Surrogate-model predictions

Calculations on W on In's site next to W on In's site in bixbyite In2O3 (Ia-3) with surrogate HSE06 yield a complex binding energy for neutral pair from neutral constituents (positive means attraction) of -0.97 eV. With ML-estimated r2SCAN, we obtain for vacancy-assisted diffusion of substitutional antimony on aluminum sites in θ-Al$_{2}$O$_{3}$ (-1 charge state) a migration barrier of 3.07 eV. Calculations on phosphorus substituting for carbon next to fluorine substituting for silicon in 4H-SiC with ML-HSE06 yield a complex binding energy for F$_{Si}^{-3}$ + P$_{C}^{+1}$ -> (F$_{Si}$-P$_{C}$)$^{-2}$ (positive means attraction) of 3.5 eV. Calculations on N on Al's site next to Zn on Al's site in wurtzite AlN (P63mc) with ML-predicted HSE06 (remark: shallow levels aren't counted) yield a (0/-1) CTL above the VBM of 2.82 eV. Calculations on K on Hf's site next to a vacancy of O in monoclinic HfO2 (P21/c) with ML-HSE06 yield a complex binding energy for neutral pair from neutral constituents (positive means attraction) of 7.28 eV. With ML-HSE06, we obtain for yttrium substituting for tin next to indium substituting for tin in rutile SnO$_{2}$ a complex binding energy for Fermi energy at the conduction band edge (positive means attraction) of -0.38 eV. Calculations on a tellurium substitutional next to a silver substitutional in Si with estimated HSE06 yield a complex binding energy for Fermi energy at mid-gap (positive means attraction) of 1.68 eV. Calculations on a germanium substitutional next to a bismuth substitutional in diamond (C) with estimated HSE06 (remark: shallow levels aren't counted) yield a (0/-1) CTL above the VBM of 3.58 eV.